ML-r²SCAN+rVV10 predicts that BaLaAuSe2S in Cmcm (remark: without LO-TO splitting) has a highest-frequency Γ mode without LO–TO splitting of 245 1/cm.
ML-r²SCAN+U predicts that FeIn₂SnO₆ in P1 (remark: without LO-TO splitting) has a highest-frequency Γ mode without LO–TO splitting of 631 1/cm.
ML-r²SCAN+U gives RbNiO₂ in I4̄2d (remark: without LO-TO splitting) a highest-frequency Γ mode without LO–TO splitting of 704 1/cm.
ML-HSE06 hybrid DFT gives LaYC₂Br₂N₄ in P2₁/m (remark: without LO-TO splitting) a highest-frequency Γ mode without LO–TO splitting of 2238 1/cm.
ML-HSEsol gives FrK₂Mg₁₂P₉ in P4/mmm (remark: without LO-TO splitting) a highest-frequency Γ mode without LO–TO splitting of 409 1/cm.
ML-r²SCAN+rVV10 gives SmB₃S₆ in C222 (remark: without LO-TO splitting) a highest-frequency Γ mode without LO–TO splitting of 834 1/cm.
ML-r2SCAN meta-GGA predicts that Sr3Ta2BiPb2O12 in C2 (remark: without LO-TO splitting) has a highest-frequency Γ mode without LO–TO splitting of 794 1/cm.
ML-r2SCAN meta-GGA gives B₇O₃N₅ in R3m (remark: without LO-TO splitting) a highest-frequency Γ mode without LO–TO splitting of 1338 1/cm.
ML-r2SCAN meta-GGA gives K5Cr6Ga5Mo4O40 in P-1 (remark: without LO-TO splitting) a highest-frequency Γ mode without LO–TO splitting of 1064 1/cm.
ML-r²SCANh gives La₃Tl₃BiP₂F₉ in P2₁/c (remark: without LO-TO splitting) a highest-frequency Γ mode without LO–TO splitting of 451 1/cm.
ML-PBE0 predicts that SrBrF₅ in Cm (remark: without LO-TO splitting) has a highest-frequency Γ mode without LO–TO splitting of 570 1/cm.
ML-r²SCAN+U+rVV10 predicts that Co(AsF6)2 in P-1 (remark: without LO-TO splitting) has a highest-frequency Γ mode without LO–TO splitting of 765 1/cm.
ML-r²SCAN+D4 gives Sm₃SbO₇ in Cmcm (remark: without LO-TO splitting) a highest-frequency Γ mode without LO–TO splitting of 779 1/cm.
ML-r²SCAN+rVV10 predicts that Ba₃SrMg₂S₆ in C2/m (remark: without LO-TO splitting) has a highest-frequency Γ mode without LO–TO splitting of 299 1/cm.
ML-r²SCAN+rVV10 predicts that SnP₂N₄ in Cmm2 (remark: without LO-TO splitting) has a highest-frequency Γ mode without LO–TO splitting of 1255 1/cm.
ML-PBE0 gives Ca₄HfTi₃Si₄O₂₀ in P1̄ (remark: without LO-TO splitting) a highest-frequency Γ mode without LO–TO splitting of 1035 1/cm.
ML-r²SCAN+U gives barium selenate in Cmcm (remark: without LO-TO splitting) a highest-frequency Γ mode without LO–TO splitting of 921 1/cm.
ML-r²SCAN+U gives SrVRuO₆ in P312 (remark: without LO-TO splitting) a highest-frequency Γ mode without LO–TO splitting of 726 1/cm.
ML-r2SCAN meta-GGA predicts that LiLaYTaO₆ in P3̄m1 (remark: without LO-TO splitting) has a highest-frequency Γ mode without LO–TO splitting of 786 1/cm.
ML-r2SCAN meta-GGA predicts that ScIn₃C₃ in P6₃/mmc (remark: without LO-TO splitting) has a highest-frequency Γ mode without LO–TO splitting of 808 1/cm.
ML-r²SCAN+U predicts that Ni₇Al₁₆SnO₃₂ in Cm (remark: without LO-TO splitting) has a highest-frequency Γ mode without LO–TO splitting of 842 1/cm.
ML-r2SCAN meta-GGA gives Ba₂MgO₃ in P3̄m1 (remark: without LO-TO splitting) a highest-frequency Γ mode without LO–TO splitting of 512 1/cm.
ML-r2SCAN meta-GGA predicts that La₃AuSnS₇ in P6₃ (remark: without LO-TO splitting) has a highest-frequency Γ mode without LO–TO splitting of 383 1/cm.
ML-r2SCAN meta-GGA gives Sr₂ZnTi₂O₇ in P4̄2₁m (remark: without LO-TO splitting) a highest-frequency Γ mode without LO–TO splitting of 845 1/cm.
ML-r2SCAN meta-GGA predicts that La₂Th₂O₇ in Fd3̄m (remark: without LO-TO splitting) has a highest-frequency Γ mode without LO–TO splitting of 612 1/cm.
ML-r2SCAN meta-GGA predicts that Be₂(CH₄N₂S)(CN)₂ in P2₁ (remark: without LO-TO splitting) has a highest-frequency Γ mode without LO–TO splitting of 3490 1/cm.
ML-r²SCAN+U predicts that Li₄Zr₂WO₉ in P2 (remark: without LO-TO splitting) has a highest-frequency Γ mode without LO–TO splitting of 840 1/cm.
ML-r2SCAN meta-GGA gives TaFeRuGa in Pmmm (remark: without LO-TO splitting) a highest-frequency Γ mode without LO–TO splitting of 264 1/cm.
ML-PBEsol+U gives RaSrLi2Fe4O9 in P21/c (remark: without LO-TO splitting) a highest-frequency Γ mode without LO–TO splitting of 756 1/cm.
ML-r2SCAN meta-GGA gives YCo₄B in P6/mmm (remark: without LO-TO splitting) a highest-frequency Γ mode without LO–TO splitting of 608 1/cm.
ML-r2SCAN meta-GGA predicts that Rb3Ca6UCdSe11 in C2 (remark: without LO-TO splitting) has a highest-frequency Γ mode without LO–TO splitting of 230 1/cm.
ML-r2SCAN meta-GGA predicts that Li₂PHO₂ in P3̄m1 (remark: without LO-TO splitting) has a highest-frequency Γ mode without LO–TO splitting of 2133 1/cm.